Properties predicted by machine learning for materials that may not exist.

Re (0001)/NaCl (001) (rock salt structure) by ML-r2SCAN+rVV10 with HSE06 band edges -> n-type barrier height 2.9 eV
ZrRh3 on BAs(110) by ML-r2SCAN with HSE06 band edges (remark: this method failed a lab check) -> n-type barrier height 1.5 eV
La$_{4}$N$_{2}$Se$_{3}$ (Pnnm, No. 58), at a temperature of 300 K by ML-r²SCAN -> lattice thermal conductivity without isotope scattering 2.2 W/(m K)
CdSiO3 (Pbca) by ML-r²SCAN -> static dielectric constant 9
Mg$_{4}$Sc$_{2}$Sb$_{2}$TeO$_{14}$ (P2$_{1}$/c, No. 14) by ML-r²SCAN -> static dielectric constant 15
Ba$_{2}$Mg$_{3}$Zr$_{5}$Pt$_{10}$ (R-3, No. 148) by ML-GGA-PBEsol -> formation enthalpy -0.9 eV per atom
amorphous Si91Pa9 oxide by ML-r²SCAN (remark: a learned potential made the glass) -> formation energy -2.9 eV per atom
SiGeSe4 (P21/c), at 300 K by ML-r2SCAN+rVV10 -> lattice thermal conductivity without isotope scattering 1.3 W/(m K)
Zr$_{6}$Sc$_{6}$Pb$_{3}$C$_{5}$ (C2/m, No. 12), paired Pb-on-Sc and Sc-on-Pb antisites, charge: 0 by ML-r²SCAN -> antisite pair formation energy (nearby sites) 4.4 eV
ZrN/Si (100) stack, with interfacial In by ML-r2SCAN with HSE06 band edges (remark: this method failed a lab check) -> n-type barrier height 0.5 eV
largely disordered Sr on a-HfSiO$_{4}$ by ML-r²SCAN (remark: a learned potential made the glass) -> unrelaxed W$_{sep}$ 2.9 J m-2
silicon tantalum yttrium oxide glass (Si$_{0.86}$Ta$_{0.09}$Y$_{0.05}$O$_{2.02}$) by ML-r²SCAN (remark: a learned potential made the glass) -> formation energy -3.0 eV per atom
Rh$_{2}$Hg$_{2}$B (Cmcm, No. 63) by ML-r²SCAN -> formation enthalpy -0.1 eV per atom
2L-GaPtS$_{3}$ by ML-r2SCAN+rVV10 (remark: this method failed a lab check) -> ideal work of separation 0.33 J m-2
BeGa$_{2}$GeN$_{4}$ (I-42m, No. 121), temperature: 300 by ML-r²SCAN -> Tr(κ$_{L}$)/3 of the isotopically pure material at 300 K (BTE, r2SCAN functional) 90 W/(m K)
Y$_{2}$Si$_{2}$O$_{7}$ (110)/Pd$_{3}$P$_{2}$S$_{8}$ (0001) heterostructure by ML-r2SCAN+rVV10 with HSE06 band edges -> E$_{v}$(Y$_{2}$Si$_{2}$O$_{7}$) - E$_{v}$(Pd$_{3}$P$_{2}$S$_{8}$) -0.4 eV
Li2CdCl4 (I4/mmm), (114) surface, from the bulk band edges by ML-HSE -> IP 8.3 eV
Ag$_{2}$RhCu (P-42m, No. 111) by ML-r²SCAN -> bulk modulus K 144 GPa
Rh$_{2}$Ge$_{3}$O$_{9}$ (C2/c, No. 15) by ML-GW (G₀W₀@r2SCAN) -> predicted band gap E$_{g}$ 2.6 eV
Ni3GeSe4 (P42/m) by ML-r²SCAN -> plasma energy 1.3 eV
SnS monolayer contacted by Pd (111) by ML-r2SCAN+rVV10 -> unrelaxed work of adhesion 2.0 J m-2
(0001) CaZr(BO$_{3}$)$_{2}$ surface (R-3, No. 148) by ML-r²SCAN -> surface energy σ 1.0 J m-2
ZrSi2 on AlGaAs2(001) by ML-r²SCAN -> interfacial energy per unit area (γ$_{int}$) 0.1 J m-2
Y$_{2}$Mn$_{3}$CrB$_{4}$C$_{3}$ (P6/mmm, No. 191) by ML-r²SCAN -> predicted band gap E$_{g}$ 0.0 eV